Machine-learning estimates, not calculations

At the ML-r2SCAN+rVV10 level, V3B2(201) (P4/mbm) on a Li2S(110) (Fm-3m) substrate (remark: this method failed a lab check: work of separation) shows an interfacial work of separation of 1.62 J m⁻².
According to ML-r2SCAN+rVV10, Cs2SnCl6(100) (Fm-3m) on a GaN(100) (F-43m) substrate has an interfacial work of separation of 0.41 J m⁻².
At the ML-r2SCAN+rVV10 level, ScNi2(110) (Fd-3m) on a PtGe2(110) (Pnnm) substrate shows an interfacial work of separation of 3.25 J m⁻².
According to ML-r2SCAN+rVV10, I41/amd Sn(100) on Pmc21 InGaN2(010) [wurtzite (10-10)] (remark: this method failed a lab check: work of separation) has an interfacial work of separation of 1.75 J m⁻².